{"compound": "Fe3Y on amorphous HfO2 with 2 O/nm² between them", "method": "ML-r²SCAN", "remark": "a learned potential made the glass", "unrelaxed Wad [J/m2]": 3.34}
{"compound": "a-HfO2 covered by largely disordered Ca3Ba, with 2 O/nm² at the interface", "method": "ML-r²SCAN", "remark": "a learned potential made the glass", "unrelaxed Wad [J/m2]": 3.02}
{"compound": "a-Al2O3 covered by largely disordered LuPd, with 2 O/nm² at the interface", "method": "ML-r²SCAN", "remark": "a learned potential made the glass", "unrelaxed Wad [J/m2]": 3.71}
{"compound": "Ir3Cd on amorphous HfO2 with 4.5 O/nm² between them", "method": "ML-r²SCAN", "remark": "a learned potential made the glass", "unrelaxed Wad [J/m2]": 2.57}
{"compound": "a-SiO2 covered by W3Sc", "method": "ML-r²SCAN", "remark": "a learned potential made the glass", "unrelaxed Wad [J/m2]": 2.86}
{"compound": "Lu3Ta on amorphous Al2O3", "method": "ML-r²SCAN", "remark": "a learned potential made the glass", "unrelaxed Wad [J/m2]": 4.14}
{"compound": "a-Al2O3 covered by crystalline SiZnN2", "method": "ML-r²SCAN", "remark": "a learned potential made the glass", "unrelaxed Wad [J/m2]": 2.07}
{"compound": "a-ZrO2 covered by Ru3Sr", "method": "ML-r²SCAN", "remark": "a learned potential made the glass", "unrelaxed Wad [J/m2]": 2.42}
{"compound": "a-Al2O3 covered by Ga3Zr", "method": "ML-r²SCAN", "remark": "a learned potential made the glass", "unrelaxed Wad [J/m2]": 0.84}
{"compound": "a-SiO2 covered by NbPt", "method": "ML-r²SCAN", "remark": "a learned potential made the glass", "unrelaxed Wad [J/m2]": 1.30}
{"compound": "a-Al2O3 covered by crystalline MoOs, with 7 O/nm² at the interface", "method": "ML-r²SCAN", "remark": "a learned potential made the glass", "unrelaxed Wad [J/m2]": 1.75}
{"compound": "a-Al2O3 covered by crystalline Mo3WN4, with 7 O/nm² at the interface", "method": "ML-r²SCAN", "remark": "a learned potential made the glass", "unrelaxed Wad [J/m2]": 2.80}